ML-r²SCAN gives Mg₄Ni₃As₄Pd [P4/mmm] a reflectance (dip in reflectance) of 26.4 %. ML-r²SCAN gives Pd₁₈Ag₉Zn₂Mg₃Hf₄ [I-43m] a reflectance (dip in reflectance) of 50.5 %. ML-r²SCAN predicts that AgPd₆Sc₅ [Immm] has a reflectance (dip in reflectance) of 29.3 %. ML-r²SCAN predicts that Nb4V2Tc3Ir3 [P-3m1] has a reflectance (dip in reflectance) of 59.1 %. ML-r2SCAN+rVV10 predicts that NiCaSr₂N [P4/mmm] has a reflectance (dip in reflectance) of 33.9 %. ML-r²SCAN predicts that Ti3VY2 [P4/mmm] has a reflectance (dip in reflectance) of 47.6 %. ML-r²SCAN predicts that InHfMg₃ [Pm-3m] has a reflectance (dip in reflectance) of 50.1 %. ML-r2SCAN+rVV10 gives BaRhIrZn [R3m] a reflectance (dip in reflectance) of 43.8 %. ML-r²SCAN gives Ni₇Zn₆Zr₅Ge₆ [P-42m] a reflectance (dip in reflectance) of 45.1 %. ML-r²SCAN gives Li8Hf6Fe9Ge5 [C2] a reflectance (dip in reflectance) of 44.3 %. ML-r²SCAN predicts that Ga₂ZnAuSr [I-4m2] has a reflectance (dip in reflectance) of 49.6 %. ML-r²SCAN predicts that ZnIrSn₂ [Fm-3m] has a reflectance (dip in reflectance) of 50.8 %. ML-r2SCAN+rVV10 predicts that Y₂Sb₂O [C2/m] has a reflectance (dip in reflectance) of 34.4 %. ML-r2SCAN+rVV10 gives Ac₂N [P-3m1] a reflectance (dip in reflectance) of 25.4 %. ML-r²SCAN gives Pd₂RuBa₃ [P4/mmm] a reflectance (dip in reflectance) of 43.3 %. ML-r²SCAN gives SnCoTiLa₂ [P4/mmm] a reflectance (dip in reflectance) of 46.9 %. ML-r²SCAN predicts that SnHf₄Mg₇ [P-3m1] has a reflectance (dip in reflectance) of 62.8 %. ML-r²SCAN gives Ba3In5Ga2Ni7 [P-31m] a reflectance (dip in reflectance) of 39.8 %. ML-r²SCAN gives ZnRhZr₆ [I4/mmm] a reflectance (dip in reflectance) of 50.0 %. ML-r²SCAN gives InPb₂Mg [P4/mmm] a reflectance (dip in reflectance) of 73.9 %. ML-r²SCAN predicts that Sr3AlZn12Si2Au6 [P4/nmm] has a reflectance (dip in reflectance) of 56.3 %. ML-r²SCAN predicts that Sr2SnSe2 [Cmmm] has a reflectance (dip in reflectance) of 20.6 %. ML-r²SCAN gives Al₂Mg₂LaPt [P-3m1] a reflectance (dip in reflectance) of 46.9 %. ML-r²SCAN gives BaSrCaLaSc4 [P4/n] a reflectance (dip in reflectance) of 49.1 %. ML-r²SCAN predicts that NiZrTi [Pnma] has a reflectance (dip in reflectance) of 48.4 %. ML-r²SCAN gives HfAs₂ [Pnma] a reflectance (dip in reflectance) of 48.0 %. ML-r²SCAN predicts that Ir₅RuTi₃ [P-62m] has a reflectance (dip in reflectance) of 55.0 %. ML-r²SCAN gives Au₂Pd₅SnMn₃La [C2] a reflectance (dip in reflectance) of 47.5 %. ML-r²SCAN gives Ba2Sr6Sn3 [P-62m] a reflectance (dip in reflectance) of 40.6 %. ML-r2SCAN+rVV10 gives Ag₃Co₃Y₄La₁₂Sb₉ [Pm] a reflectance (dip in reflectance) of 37.8 %. ML-r²SCAN predicts that In₉Sc₂Sr₃ [Immm] has a reflectance (dip in reflectance) of 53.4 %. ML-r²SCAN predicts that Ir₂CoGd₃ [P4/mmm] has a reflectance (dip in reflectance) of 41.5 %.